Sr24Ca7MnO32 (space group R3m), (0001) surface; ML-DFT-r2SCAN; surface formation energy: 0.83 J m⁻²
Re (space group P63/mmc, hexagonal), dilute Al impurity; ML-DFT-r2SCAN; E_sol relative to the pure solute element: -0.18 eV